Crystal, Symmetry, System, Functional, Remark, Result
half-Heusler AlLiGe, -, Mn incorporated on the Al sublattice, ML-r2SCAN with HSE06 band edges, further charges may be stable, acceptor level (0/-1) above E_v 0.1 eV
OsSi2P4, Cm, -, ML-r²SCAN, -, average electron effective mass 0.5 mₑ
amorphous Li25Zr36Te39, -, -, ML-r2SCAN+rVV10, a learned potential made the glass, dens. 5.4 g/cm3
melt-quenched amorphous 54.9ZrO2–41.5SnO2–3.6Ga2O3 (mol%), -, -, ML-r2SCAN+rVV10, a learned potential made the glass, Young's modulus 132 GPa
cubic lithium zinc copper fluoride Li10Zn6Cu9F40, P4_332, -, ML-r2SCAN+U and HSE06, -, optical dielectric constant 2.3
"crystalline Zr3Pb–a-HfO2 interface, with 7 interfacial O atoms per nm²", -, -, ML-r²SCAN, a learned potential made the glass; this method failed a lab check, metal gate effective work function 3.6 eV
amorphous Si55B27Y18 oxynitride with 63% N, -, -, ML-r²SCAN, a learned potential made the glass, zero-frequency dielectric constant 9
MoIr3/ZnTe(001) contact, -, -, ML-r²SCAN, -, interface energy 1.6 J/m²
VSi2/4H-SiC(0001) contact, -, -, ML-r2SCAN with HSE06 band edges, this method failed a lab check, n-type Schottky barrier height 1.5 eV
tetragonal AgCa2SrPCl4, P4_2/mmc, -, ML-HSE, -, predicted bandgap energy 1.5 eV
GaN covered by a-Al0.9Sn0.1O1.13N0.28, -, -, ML-r2SCAN with hybrid band edges, a learned potential made the glass; this method failed a lab check, barrier height for electrons going from GaN to Al0.9Sn0.1O1.13N0.28 1.0 eV
amorphous Si83Sc10Ta7 oxide, -, -, an ML model of a learned potential, -, dens. 2.6 g/cm3
melt-quenched amorphous Al0.45Si0.42B0.13O0.837N0.582, -, -, ML-r2SCAN+rVV10, a learned potential made the glass, Young's modulus 156 GPa
triclinic scandium gallium oxide Sc3GaO6, P-1, "neutral vacant O site, O-rich", ML-r²SCAN, -, energy of formation 5.3 eV
cubic intermetallic ZrNb2Pt, F-43m, -, ML-r²SCAN, -, predicted bandgap energy 0.0 eV
melt-quenched amorphous Ge23S18Se59, -, -, ML-r2SCAN+rVV10, a learned potential made the glass, dens. 3.8 g/cm3